Rough figures, taken from calculations and perturbed at random

At the approximate hybrid DFT (HSE06) level, Zr substituting for Hf complexed with Zr substituting for Hf in monoclinic hafnium(IV) oxide in P21/c, monoclinic shows a pair binding energy (Zr_Hf^{-} + Zr_Hf^{0} -> (Zr_Hf-Zr_Hf)^{-}, isolated defects minus complex) of 0.06 eV.

At the approximate hybrid DFT (HSE06) level, Si substituting for Ga complexed with Cd substituting for Ga in alpha-gallium mononitride shows a pair binding energy (Cd_Ga^{0} + Si_Ga^{+} -> (Cd_Ga-Si_Ga)^{+}, isolated defects minus complex) of 0.11 eV.

According to approximate hybrid DFT (HSE06), a substitutional Te impurity complexed with a substitutional Al impurity in elemental silicon-I has a pair binding energy (Fermi level in the middle of the gap, isolated defects minus complex) of 1.18 eV.